ML estimates for materials that may not exist.

Calculations on Al<sub>4</sub>C<sub>36</sub>Si<sub>33</sub> [P1] with ML-DFT (r2SCAN) yield a bulk modulus B of 220 GPa. Calculations on Cr<sub>4</sub>Dy<sub>3</sub>La<sub>9</sub>S<sub>24</sub> [Pnnm] with ML-hybrid DFT (HSE06) yield a high-frequency dielectric constant of 7.4. With ML-r2SCAN with HSE06's shift, we obtain for melt-quenched amorphous Zr<sub>16.12</sub>Y<sub>12.09</sub>La<sub>8.06</sub>Nb<sub>0.37</sub>O<sub>63.37</sub> (remark: a learned potential made the glass; this method failed a lab check) an estimated Tauc gap of 5.1 eV. With ML-DFT (r2SCAN), we obtain for the (101) surface of Sr2TiO4 [I4/mmm] (from the bulk band edges) an ionization potential of 4.5 eV. Calculations on Te on Sn's site in Ag2CdSnTe4 [Pc] with ML-hybrid DFT (HSE06) (remark: further charges may be stable) yield an acceptor ionization energy (0/-1) of 0.9 eV. Calculations on AgNaS<sub>3</sub>Zr [P2<sub>1</sub>/m] with ML-hybrid DFT (HSE06) yield a high-frequency dielectric constant of 6.1. Calculations on the interface between Lu<sub>5</sub>Si<sub>3</sub> and c-BN(110) with ML-r2SCAN with HSE06 band edges (remark: this method failed a lab check) yield an n-type Schottky barrier height of 2.8 eV. With ML-DFT (r2SCAN), we obtain for CoNbPdRh [Pmmm] a bare plasma frequency ω<sub>pl</sub> of 3.5 eV. Calculations on neutral V<sub>O</sub> in Ba<sub>3</sub>Co<sub>2</sub>Mg<sub>2</sub>O<sub>16</sub>P<sub>4</sub> [Immm] (O-rich) with ML-r2SCAN+U yield a formation enthalpy of 5.2 eV. With ML-r2SCAN+rVV10 with HSE06 band edges, we obtain for Pm-3m SrZrO3(110) on R-3m Bi2GeTe4(0001) a VBO (film relative to the substrate) of -1.9 eV. With ML-DFT (r2SCAN), we obtain for GeO<sub>3</sub>Zr [P-31m] an average electron effective mass of 1.0 m₀. Calculations on InGaO<sub>3</sub>(11-20) (P6<sub>3</sub>/mmc) with a Ta(110) (Im-3m) overlayer, lattice match 2 with ML-r2SCAN+rVV10 with HSE06 band edges (remark: this method failed a lab check) yield an n-type Schottky barrier height of -0.2 eV. With ML-DFT (r2SCAN), we obtain for a (001)-oriented surface of O<sub>5</sub>SnSr<sub>2</sub> [P2<sub>1</sub>2<sub>1</sub>2] (from the bulk band edges) an ionization potential of 4.3 eV. With an ML model of a learned potential, we obtain for amorphous Si74Y18Al8 oxide a ρ of 2.7 g/cm3. With ML-DFT (r2SCAN), we obtain for CuGe<sub>2</sub>In<sub>2</sub>La<sub>4</sub>S<sub>14</sub> [C2] (at 300 K) a lattice thermal conductivity without isotope scattering of 1.0 W/(m K). Calculations on Ba<sub>2</sub>SnO<sub>4</sub>(001) (I4/mmm) with a SrMg(110) (Pm-3m) overlayer with ML-r2SCAN+rVV10 with HSE06 band edges (remark: this method failed a lab check) yield an n-type Schottky barrier height of 0.3 eV. Calculations on CuIn<sub>2</sub>S<sub>4</sub> [I-4] with ML-r2SCAN+rVV10 yield a heat of formation of -0.5 eV/atom. With ML-RPBE, we obtain for a (0001)-oriented surface of Al<sub>4</sub>Rh<sub>2</sub>Sc [R-3m] a CO adsorption energy (RPBE) of -1.0 eV. Calculations on Fe<sub>2</sub>NiO<sub>4</sub> [P1] with ML-PBEsol+U yield an ε(0) of 17. Calculations on Fe<sub>Cu</sub> in Cu<sub>2</sub>Se<sub>3</sub>Ti [C2/m] with ML-r2SCAN with HSE06 band edges (remark: further charges may be stable) yield a (+1/0) thermodynamic transition level above the valence band edge of 0.5 eV. With ML-DFT (r2SCAN), we obtain for Hf2Fe12P7 [P-3m1] a bare plasma frequency ω<sub>pl</sub> of 1.3 eV. Calculations on Mo2C on SiGe(110) with ML-r2SCAN with HSE06 band edges (remark: this method failed a lab check) yield an n-type Schottky barrier height of 0.6 eV. Calculations on neutral V<sub>Y</sub> in Y<sub>3</sub>Zn<sub>5</sub> [Fdd2] (Y-rich) with ML-DFT (r2SCAN) yield a formation enthalpy of 2.7 eV. Calculations on a (001)-oriented surface of ordered HgTe<sub>0.5</sub>S<sub>0.5</sub> [P-4m2] with ML-DFT (r2SCAN) yield a surface energy of 0.1 J/m2.